- orthorhombic N2Ba2Li [Fmm2, no. 42]: ML-DFT-r2SCAN interband ε2 (0.5 eV) 6.0
- Ge0.37Zr0.27Sc0.21Al0.15O1.82 glass: ML-r2SCAN+rVV10 (remark: a learned potential made the glass) mean coordination of the cations 5.31
- Hf3O2S4 [C2/m]: ML-r2SCAN+rVV10 distance to the next conduction band 0.51 eV
- rhombohedral Y2Zr3Mn4Ni2PC4 [R-3m, no. 166]: ML-DFT-r2SCAN largest spin moment within a sphere 2.77 μB
- monoclinic Ba2CuSb2 [C2/m, no. 12]: ML-DFT-r2SCAN states at Fermi level 0.0359 per eV per atom
- cubic Ti2MnCr [Fm-3m, no. 225]: ML-DFT-r2SCAN bulk over shear modulus 2.23
- Ti5Al2C3(0001)/Ir(111) junction: ML-r2SCAN+rVV10 contact potential -0.83 eV
- triclinic C9H6AuClN3PS3 [P-1, no. 2]: ML-r2SCAN+rVV10 shifted to the HSE06 gap birefringence at 589 nm 0.30
- Sc4SbAsF2 [P2/m]: ML-DFT-r2SCAN reflectance (633 nm) 34.3 %
- VCrGa2 [P4/mmm]: ML-DFT-r2SCAN lowest plasma frequency 2.81 eV
- tetragonal Zr3GaRu2 [P4/mmm, no. 123]: ML-DFT-r2SCAN Poisson ratio 0.308
- orthorhombic SrScAs2S5 [Pnnm, no. 58]: ML-r2SCAN + SOC r2SCAN gap with the coupling 0.91 eV